Rough figures, taken from calculations and perturbed at random

approximate HSE06 hybrid DFT predicts that Zr on Hf's site next to a vacancy of O in HfO2 (Pca21) has a binding energy (positive if they attract) (Zr_Hf(0) + v_O(0) → Zr_Hf–v_O(0)) of 0.07 eV.

approximate HSE06 hybrid DFT gives a complex of H at an interstitial site and H at an interstitial site (H_i–H_i) in 3C-SiC (F-43m, no. 216) a binding energy (positive if they attract) (H_i(+1) + H_i(+1) → H_i–H_i(+2)) of 0.09 eV.

approximate HSE06 hybrid DFT gives Ti on Zr's site next to interstitial F in monoclinic ZrO2 (P21/c) (remark: the host may rearrange around Ti_Zr–F_i(0); Ti_Zr–F_i can rearrange into a lower defect; the host may rearrange around F_i(0); F_i can rearrange into a lower defect) a binding energy (positive if they attract) (between neutral defects) of 0.69 eV.

approximate HSE06 hybrid DFT gives a complex of Zn on the Al site and N on the O site (Zn_Al–N_O) in α-Al2O3 (R-3c, no. 167) a binding energy (positive if they attract) (N_O(-1) + Zn_Al(-1) → N_O–Zn_Al(-2)) of -0.39 eV.

approximate HSE06 hybrid DFT gives a complex of H at an interstitial site and a N vacancy defect (H_i–v_N) in wurtzite AlN (P63mc, no. 186) (remark: the atom fills the vacancy) a binding energy (positive if they attract) (v_N(+1) + H_i(+1) → v_N–H_i(+2)) of 0.89 eV.

approximate HSE06 hybrid DFT gives a complex of Cd on the Ga site and C on the N site (Cd_Ga–C_N) in wurtzite GaN a binding energy (positive if they attract) (C_N(+1) + Cd_Ga(+1) → C_N–Cd_Ga(+2)) of 2.71 eV.

approximate HSE06 hybrid DFT gives a complex of N at an interstitial site and a substitutional S impurity (N_i–S_Si) in diamond cubic Si (Fd-3m, no. 227) a binding energy (positive if they attract) (Fermi level at the valence band's top) of 0.93 eV.